Estimated by a model fitted to DFT

surrogate HSE gives the Y_Si-P_O associate in α-quartz O₂Si (P3₂21) (remark: shallow levels aren't counted) a transition level above valence band (+2/+1) of 2.29 eV.
ML-estimated HSE gives Pd on Si's site next to interstitial vanadium (V, which isn't a vacancy) in diamond cubic Si (Fd-3m) (remark: shallow levels aren't counted) a transition level above valence band (0/-1) of 0.93 eV.
surrogate HSE gives the Co_C-As_Si associate in 4H-CSi (remark: shallow levels aren't counted) a transition level above valence band (+2/+1) of 0.73 eV.
ML-predicted HSE gives the Niᵢ-Zr_Al associate in alpha-Al₂O₃ (remark: shallow levels aren't counted) a transition level above valence band (+4/+3) of 0.3 eV.
ML-estimated HSE gives the Ge_Ga-Cu_Ga associate in beta-Ga₂O₃ (C2/m) (remark: shallow levels aren't counted) a transition level above valence band (+1/0) of 1.37 eV.
surrogate HSE gives the Ta_Hf-Mo_Hf associate in monoclinic HfO₂ (P2₁/c) (remark: shallow levels aren't counted) a transition level above valence band (0/-1) of 4.65 eV.
estimated HSE gives the V_Si-Se_O associate in orthorhombic N₂OSi₂ (Cmc2₁) (remark: shallow levels aren't counted) a transition level above valence band (0/-1) of 3.28 eV.
estimated HSE predicts that Cu on Ga's site next to W on Ga's site in wurtzite GaN (P63mc) (remark: shallow levels aren't counted) has a transition level above valence band (0/-1) of 2.76 eV.
ML-HSE gives the W_In-Ti_In associate in cubic In₂O₃ (remark: shallow levels aren't counted) a transition level above valence band (+4/+3) of 2.37 eV.
ML-HSE gives the Nb_Al-B_Al associate in wurtzite AlN (remark: shallow levels aren't counted) a transition level above valence band (+1/0) of 3.77 eV.
ML-HSE gives the Cuᵢ-Si_B associate in c-BN (remark: shallow levels aren't counted) a transition level above valence band (+2/0) of 3.64 eV.
ML-predicted HSE gives Al on C's site next to interstitial Na in C (Fd-3m) (remark: shallow levels aren't counted) a transition level above valence band (+1/0) of 0.4 eV.
estimated HSE predicts that the W_Hf-Mo_Si associate in zircon-type HfO₄Si (remark: shallow levels aren't counted) has a transition level above valence band (+1/0) of 3.74 eV.
surrogate HSE predicts that the Ge_Zr-Ba_Zr associate in monoclinic O₂Zr (P2₁/c) (remark: shallow levels aren't counted) has a transition level above valence band (0/-2) of 1.85 eV.
estimated HSE predicts that the Ta_Hf-Mg_Zr associate in monoclinic ordered Hf₀.₅Zr₀.₅O₂ (Pc) (ordered alloy) (remark: shallow levels aren't counted) has a transition level above valence band (+1/-1) of 0.99 eV.
surrogate HSE predicts that the Mg_W-Al_W associate in 2H-Se₂W (P6₃/mmc) (remark: shallow levels aren't counted) has a transition level above valence band (-1/-2) of 0.68 eV.
ML-HSE gives the V_O-C_Be associate in alpha-BeO (remark: shallow levels aren't counted) a transition level above valence band (+4/+2) of 1.92 eV.
ML-HSE predicts that the complex formed by interstitial vanadium and fluorine replacing oxygen in hexagonal La₂O₃ (remark: shallow levels aren't counted) has a transition level above valence band (+1/0) of 4.44 eV.